Ir(100) [Fm-3m]/Al(110) [Fm-3m] interface by ML-r2SCAN+rVV10 (remark: this method failed a lab check) → interface separation energy 6.02 J/m2